{"formula": "C₁₄H₁₁BrO₂Al", "sg": "P1̄", "xc": "ML-HSE06", "predicted energy gap [eV]": 3.06}
{"formula": "Ni₄Ge₂Sb₆Te₃Se₁₂", "sg": "P1̄", "xc": "ML-r²SCAN+rVV10", "bulk modulus K [GPa]": 35.8}
{"formula": "TiBiNaO₄", "sg": "P2/c", "case": "O diffusion via vacancies, ion charge: -2, path: the easiest", "xc": "ML-HSE06 on a learned potential's paths", "migration energy barrier [eV]": 0.60}
{"formula": "P4bm Ba2TiSi2O8(100) on Pm-3m LaAlO3(110)", "xc": "ML-r²SCAN+rVV10", "remark": "this method failed a lab check", "work per unit area to separate the interface into two free surfaces [J m⁻²]": 1.50}
{"formula": "Ga₁₃As₅O₃₂(010) slab", "sg": "P1̄", "case": "from the bulk band edges", "xc": "ML-r2SCAN", "valence band maximum below the vacuum level [eV]": 7.99}
{"formula": "Cu₂RhY₃", "sg": "P3̄m1", "xc": "ML-r2SCAN", "modulus of rigidity [GPa]": 35.4}
{"formula": "CoRu₃", "sg": "Pm3̄n", "case": "Ru diffusion via vacancies, path: the easiest", "xc": "ML-r²SCAN on a learned potential's paths", "migration energy barrier [eV]": 1.60}
{"formula": "CrLaP₂Se₆(101̄) slab", "sg": "P2/c", "xc": "ML-r²SCAN+rVV10", "surface energy σ [J m⁻²]": 0.33}